According to ML-DFT-r2SCAN, the SnPtEr(001) surface (Pnma) has a surface energy of 1.45 J/m2.